Machine-learning estimates, not calculations

ML-estimated r2SCAN+rVV10 gives the TaC(100)/MgCu$_{2}$(100) interface a work of separation of 2.24 J/m².
ML-estimated r2SCAN+rVV10 gives the Ni$_{2}$Ge(100)/Cd(10-11) interface a work of separation of 2.05 J/m².
ML-estimated r2SCAN+rVV10 gives the YPt$_{2}$(111)/Gd$_{2}$BiO$_{2}$(001) interface a work of separation of 3.01 J/m².
ML-estimated r2SCAN+rVV10 predicts that the CsCl(110)/ferroelectric orthorhombic HfO$_{2}$(110) interface has a work of separation of 0.66 J/m².
ML-estimated r2SCAN+rVV10 predicts that the LaNi$_{2}$(111)/tetragonal ZrO$_{2}$(001) interface (remark: this method failed a lab check: work of separation) has a work of separation of 1.61 J/m².
ML-estimated r2SCAN+rVV10 predicts that the TiAl(101)/KPrS$_{2}$(0001) interface (remark: this method failed a lab check: work of separation) has a work of separation of 0.35 J/m².
ML-estimated r2SCAN+rVV10 predicts that the RuB$_{2}$(110)/Rh(100) interface has a work of separation of 4.95 J/m².
ML-estimated r2SCAN+rVV10 predicts that the Cs(110)/IrO$_{2}$(100) interface has a work of separation of 1.93 J/m².
ML-estimated r2SCAN+rVV10 gives the SrSn(111)/Pt(110) interface a work of separation of 3.5 J/m².
ML-estimated r2SCAN+rVV10 predicts that the Ba$_{2}$MgWO$_{6}$(100)/cubic GeTe(110) interface has a work of separation of 0.76 J/m².
ML-estimated r2SCAN+rVV10 gives the WC(10-10)/Ba$_{2}$In$_{2}$O$_{5}$(100) interface (remark: this method failed a lab check: work of separation) a work of separation of 2.15 J/m².
ML-estimated r2SCAN+rVV10 predicts that the Nb$_{3}$Au(111)/Y$_{3}$TaO$_{7}$(110) interface (remark: this method failed a lab check: work of separation) has a work of separation of 2.25 J/m².
ML-estimated r2SCAN+rVV10 gives the BaAg$_{2}$(112)/Pt$_{2}$Ge$_{3}$(100) interface a work of separation of 2 J/m².
ML-estimated r2SCAN+rVV10 predicts that the Sc$_{5}$Ge$_{3}$(10-11)/Zr$_{5}$Al$_{3}$C(10-11) interface has a work of separation of 3.26 J/m².
ML-estimated r2SCAN+rVV10 predicts that Pnma PtSi(011) on I41md TaP(001) has a work of separation of 4.08 J/m².
ML-estimated r2SCAN+rVV10 gives the SrSi$_{6}$N$_{8}$(100)/SrCaSi(100) interface a work of separation of 2.03 J/m².